# Predictions of a model fitted to DFT for materials that may not exist

crystal	symmetry	case	theory	remark	result
interface of AlP0.125As0.875 with Ge0.53125Si0.46875, strained to Si0.875Sn0.125 (001)	-	-	ML-HSE06 with spin–orbit coupling	this method failed a lab check	ΔEv (AlAs0.875P0.125 relative to Si0.46875Ge0.53125) -0.82 eV
Zr3Ti	R-3m	(10-11) surface	ML-r2SCAN meta-GGA	-	γ_surf 1.74 J m⁻²